Estimates, from a fitted model

For each compound: ML-estimated fundamental gap [electron volts]; ML-estimated point of fusion [kelvin]; ML-estimated Debye characteristic temperature [K]
Ca$_{2.91}$La$_{1.09}$Bi$_3$ = 0.06, 1600, 196
Zn$_{0.53}$Mg$_{0.47}$Se = 3.38, 1500, 263
NaAg$_2$BiS$_3$ = 1.45, 940, 180
V0.3Ta0.7O2 = 0.94, 2100, 479
Hg0.47Cd0.53Se = 0.71, 1200, 162
ZnC2Se2H8N6 = 3.55, 520, 244
Cs$_2$LiY$_{0.94}$Gd$_{0.06}$I$_6$ = 3.95, 920, 121
BaSnBi$_2$Se$_6$ = 0.71, 1100, 172
RbNa$_2$Ce$_2$BO$_6$ = 3.50, 1600, 355
CsRb(AsSe4)2 = 1.89, 710, 145
EuIr3.88Al0.12In2Ge4 (I-42m) = 0.25, 1600, 265
NaAlGeAs$_2$ = 1.39, 990, 265
In$_8$Te$_{14.36}$S$_{0.64}$ = 0.98, 910, 157
Cs2S0.06Te0.94 = 3.27, 920, 104
PbBr$_{1.9}$F$_{0.1}$ = 3.65, 650, 112
HgSe0.24S0.76 = 0.76, 1000, 156